Predictions of a model fitted to DFT for real and hypothetical materials (not calculations):

the Fm-3m TbTe(100)/Fm-3m CaO(100) contact was studied in ML-r2SCAN+rVV10 with HSE06 band edges (remark: this method failed a lab check; 4f levels left out), where its φ_Bp equals 3.97 eV. the Pm-3m HoRh(110)/Pnma YCuS2(100) contact was studied in ML-r2SCAN+rVV10 with HSE06 band edges (remark: this method failed a lab check; 4f levels left out), where its φ_Bp equals 2.10 eV. the P-6m2 ZrTe(10-11)/P4_2/nmc HfO2(101) contact was studied in ML-r2SCAN+rVV10 with HSE06 band edges (remark: this method failed a lab check), where its φ_Bp equals 4.89 eV. Fm-3m Au(111) on F-43m ZnTe(100) was studied in ML-r2SCAN+rVV10 with HSE06 band edges (remark: this method failed a lab check), where its φ_Bp equals 0.53 eV.